These calculated values have been blurred a little, so none is exact

approximate HSE06 gives the O_N-V_B pair in BN in F-43m a transition level above valence band (-1/-2) of 2.39 eV.